# Learned estimates of DFT results for known or invented materials (not simulated directly)

[ML-r2SCAN+U] Sr2CoRhO5 (strontium cobalt rhodium oxide) [Cmc21]: bulk modulus = 100 GPa
[ML-r2SCAN] ZrGe7O16 [Immm]: bulk modulus = 245 GPa
[ML-r2SCAN+U] Mn5Nb(PO4)6 [P1]: bulk modulus = 121 GPa
[ML-r2SCAN] CsFrGa2TaO5(AsO4) [P212121]: bulk modulus = 41 GPa
[ML-r2SCAN] Zn3Co13 intermetallic [Fm-3]: bulk modulus = 183 GPa
[ML-r2SCAN+D4] Ni2Ge2SbAsRh2 [C2]: bulk modulus = 150 GPa
[ML-r2SCAN] La2Mg10ZrTiRh4 [Immm]: bulk modulus = 68 GPa
[ML-r2SCAN] Y2Hf18W4N3 (yttrium hafnium tungsten nitride) [P-31m]: bulk modulus = 135 GPa
[ML-r2SCAN] Ti4MoC5 (titanium molybdenum carbide) [I4/m]: bulk modulus = 286 GPa
[ML-r2SCAN] CaSn(PO4)2 [C2/m]: bulk modulus = 75 GPa
[ML-r2SCAN] RuNbGa intermetallic [P-31m]: bulk modulus = 208 GPa
[ML-r2SCAN] Sc5Mg2Co2 intermetallic [Ima2]: bulk modulus = 60 GPa